Machine-learning estimates, not calculations

Task: estimate the ML-estimated HSE06 result for substitutional Fe on the Hf site adjacent to substitutional Cu on the Hf site in monoclinic HfO2.
Answer: stabilization energy of the pair in Cu_Hf(0) + Fe_Hf(+1) → Cu_Hf–Fe_Hf(+1) 0.49 eV

Task: estimate the ML-HSE06 result for Sn migration by the interstitial mechanism in CaF2 (space group Fm-3m) (fluorite-type, charge +4).
Answer: migration energy 2.62 eV

Q: What does ML-predicted HSE06 give for the Cu_Si substitutional defect adjacent to interstitial Fe in α-quartz SiO2?
A: The charge-conserving binding energy for Cu_Si(0) + Fe_i(+1) → Cu_Si–Fe_i(+1) is 3.77 eV.

Task: estimate the estimated HSE06 result for the P_O-Si_Al pair in theta-Al2O3 (remark: shallow levels aren't counted).
Answer: +4/+2 ionization level above the VBM 0.78 eV